Properties predicted by machine learning (not first-principles results).

[ML-r2SCAN] YHfGeOx glass (Y:Hf:Ge = 50:27:23) (remark: a learned potential made the glass): zero-frequency dielectric constant = 16.3
[ML-HSE06] rock-salt KH(111) slab, from the bulk band edges: VBM depth below vacuum = 3.95 eV
[ML-r2SCAN+rVV10] Fm-3m CsF(100) on Pbcn MgB2O4(001) (remark: this method failed a lab check): W_sep = 0.46 J m-2
[ML-r2SCAN on a learned potential's paths] PtO2 (space group P4_2/mnm, tetragonal), migration of the O vacancy, ion charge: -2, path: the easiest: diffusion energy barrier = 2.44 eV